Task: estimate the ML-r2SCAN with HSE06's shift result for Hf23.1Sr15.4O61.5 glass (remark: a learned potential made the glass; this method failed a lab check).
Answer: estimated band gap energy by the Tauc method 5.4 eV

Task: estimate the ML-r2SCAN with HSE06's shift result for Si17.9Al15.1Zr2.9O64.2 glass (remark: a learned potential made the glass; this method failed a lab check).
Answer: estimated band gap energy by the Tauc method 5.8 eV

Task: estimate the ML-r2SCAN with HSE06's shift result for amorphous Co52Si48 oxynitride with 5% N (remark: a learned potential made the glass; this method failed a lab check).
Answer: estimated band gap energy by the Tauc method 4.4 eV

Q: What does ML-r2SCAN with HSE06's shift give for Lu45.96La0.94O18.58N34.51 glass (remark: a learned potential made the glass; this method failed a lab check)?
A: The estimated band gap energy by the Tauc method is 2.8 eV.

Q: What does ML-r2SCAN with HSE06's shift give for Sn16.3In15.6Si2.1W1.4O64.5 glass (remark: a learned potential made the glass; this method failed a lab check)?
A: The estimated band gap energy by the Tauc method is 2.6 eV.

Task: estimate the ML-r2SCAN with HSE06's shift result for MgTeSe glass (atomic ratio Mg:Te:Se = 8:70:22) (remark: a learned potential made the glass; this method failed a lab check).
Answer: estimated band gap energy by the Tauc method 0.7 eV

Task: estimate the ML-r2SCAN with HSE06's shift result for GeAsSbTe glass (atomic ratio Ge:As:Sb:Te = 24:27:22:27) (remark: a learned potential made the glass; this method failed a lab check).
Answer: estimated band gap energy by the Tauc method 0.4 eV

Q: What does ML-r2SCAN with HSE06's shift give for Y19.3Hf15Al8.6O27.4N29.7 glass (remark: a learned potential made the glass; this method failed a lab check)?
A: The estimated band gap energy by the Tauc method is 3.4 eV.

Q: What does ML-r2SCAN with HSE06's shift give for amorphous Ge7Te80Se13 (remark: a learned potential made the glass; this method failed a lab check)?
A: The estimated band gap energy by the Tauc method is 0.6 eV.

Task: estimate the ML-r2SCAN with HSE06's shift result for SbTeSe glass (atomic ratio Sb:Te:Se = 49:9:42) (remark: a learned potential made the glass; this method failed a lab check).
Answer: estimated band gap energy by the Tauc method 0.8 eV

Q: What does ML-r2SCAN with HSE06's shift give for amorphous As7Te76Se17 (remark: a learned potential made the glass; this method failed a lab check)?
A: The estimated band gap energy by the Tauc method is 0.6 eV.

Task: estimate the ML-r2SCAN with HSE06's shift result for amorphous Ta72B24La4 oxide (remark: a learned potential made the glass; this method failed a lab check).
Answer: estimated band gap energy by the Tauc method 4.8 eV

Task: estimate the ML-r2SCAN with HSE06's shift result for amorphous Si45La21P18B16 oxide (remark: a learned potential made the glass; this method failed a lab check).
Answer: estimated band gap energy by the Tauc method 6.7 eV

Q: What does ML-r2SCAN with HSE06's shift give for Al33.9Hf10.1O25.8N30.2 glass (remark: a learned potential made the glass; this method failed a lab check)?
A: The estimated band gap energy by the Tauc method is 4.0 eV.

Task: estimate the ML-r2SCAN with HSE06's shift result for SiSeS glass (atomic ratio Si:Se:S = 58:19:23) (remark: a learned potential made the glass; this method failed a lab check).
Answer: estimated band gap energy by the Tauc method 1.9 eV

Task: estimate the ML-r2SCAN with HSE06's shift result for B19.4Si15Ge2.2O63.4 glass (remark: a learned potential made the glass; this method failed a lab check).
Answer: estimated band gap energy by the Tauc method 7.1 eV